ML estimates (not simulated directly):

Q: What does ML-r2SCAN meta-GGA give for BiLa₃K₄O₈ (R3̄m, rhombohedral) (at T = 300 K)?
A: The four phonon percent of heat carrying phonons scattering is 12.7.